| compound | space group | theory | remark | result |
|---|---|---|---|---|
| MgGeAs2(001)/CaI2(0001) heterostructure | - | ML-r2SCAN+rVV10 with HSE06 band edges | - | conduction band offset of MgGeAs2 with respect to CaI2 -0.93 eV |
| Er2NiPdGa4 | I4mm | ML-DFT (r2SCAN) | probably metallic, and in good metals electrons carry most of the heat | lower limit of lattice thermal conductivity 0.777 W/m·K |
| TaMnRhIr | I-4m2 | ML-DFT (r2SCAN) | - | unscreened free-carrier plasma energy ħω_p 4.00 eV |
| BaBAsO5 | P3121 | ML-r2SCAN shifted to the HSE06 gap | - | direct absorption edge (α = 1 μm⁻¹) 6.60 eV |